ZrTaOs2 (space group Pm-3m)
functional: ML-r2SCAN
energy of formation: -0.41 eV/atom

Sc$_6$RuIn$_3$(100) slab (space group P2$_1$/m, no. 11)
functional: ML-RPBE
adsorption energy of CO by RPBE: -2.28 eV

Hf$_{12}$Ir$_2$N$_4$O(111) slab (space group Cm, no. 8)
functional: ML-r2SCAN
work function: 3.49 eV

Ba$_2$Sn$_3$O$_8$ (space group C2/m, no. 12)
functional: ML-r²SCAN+U
hole mass: 3.7 m_e

melt-quenched amorphous Al$_{27.8}$Mg$_{6.8}$Si$_{5.6}$O$_{59.8}$
functional: ML-r²SCAN+rVV10
remark: a learned potential made the glass
Young's modulus: 134 GPa

GaP (space group F$\bar{4}$3m, no. 216), O substitutional on P (O$_\text{P}$)
functional: ML-HSE06
remark: further charges may be stable
transition level above valence band (0/-1): 1.62 eV

P4/nmm BiOI(001) on Pnma CaTiO3(100), fit 2
functional: ML-r²SCAN+rVV10 with HSE06 band edges
valence offset (film less substrate): 0.57 eV

Ni$_3$Si/diamond (110) interface
functional: ML-r²SCAN with HSE06 band edges
remark: this method failed a lab check
electron barrier: 4.37 eV

Ag$_2$AsSe$_3$ (space group P$\bar{1}$, no. 2)
functional: ML-HSE06
electronic permittivity: 8.5

Ba$_3$Cu$_4$ (space group R$\bar{3}$m, no. 166)
functional: ML-r2SCAN
mean linear thermal expansion at 300 K: 18.5 ppm/K

MgHg$_2$S$_3$ (space group Imm2, no. 44)
functional: ML-r²SCAN and r²SCAN+rVV10
static permittivity: 14.1

SrAg$_2$SnS$_4$ (space group P4/nmm, no. 129)
functional: ML-DD-r²SCANH with spin-orbit coupling
estimated band gap: 1.43 eV

Ca3Y2GeS4 (space group Cm), Sn on Ca's site
functional: ML-DD-RSH-CAM
remark: further charges may be stable
transition level above valence band (+1/0): 0.40 eV

Cs3HgZn2F9 (space group P-3m1)
functional: ML-r2SCAN
energy of formation: -2.60 eV/atom

Bi-doped Ni at 900 K
functional: ML-r2SCAN
free energy of segregation to grain boundaries: -1.13 eV

Bi$_2$RhCu$_3$ (space group P6$_3$/mmc, no. 194)
functional: ML-r2SCAN
estimated band gap: 0.00 eV

tetragonal BaCu$_2$O$_2$ (100) on an orthorhombic Y$_3$TaO$_7$ (110) substrate
functional: ML-r²SCAN+rVV10
remark: this method failed a lab check
work of separation: 1.44 J/m²

In$_2$Hg$_3$Ge$_2$S$_8$ (space group C2, no. 5)
functional: ML-r²SCAN and r²SCAN+rVV10
static permittivity: 14.1

melt-quenched amorphous Al$_{20.5}$Ba$_{12.7}$Si$_{7.8}$O$_{59}$
functional: ML-r²SCAN+rVV10
remark: a learned potential made the glass
formation energy: -3.23 eV/atom

Sr$_6$HfIn$_2$Ga$_2$Sn (space group P2$_1$/m, no. 11)
functional: ML-r2SCAN
plasma frequency: 1.50 eV

Ca3Mn4Si4 (space group P4/mbm)
functional: ML-HSE06
estimated band gap: 0.00 eV

melt-quenched amorphous Si$_{33.6}$B$_{7.4}$O$_{20.7}$N$_{38.4}$
functional: ML-r²SCAN+rVV10
remark: a learned potential made the glass
density: 2.71 g/cm³

AgInSiTe4 (space group I-4), temperature: 300
functional: ML-r²SCAN+rVV10
mean lattice thermal conductivity with one isotope of each element at 300 K by the Boltzmann equation in r2SCAN: 2.19 W/(m K)

CaNb$_4$O$_6$ (space group P4/mmm, no. 123)
functional: ML-r2SCAN
energy of formation: -2.59 eV/atom